Estimates, from a fitted model

Ho4Te3Se4 shows an ML-estimated band-gap energy of around 1.4 eV.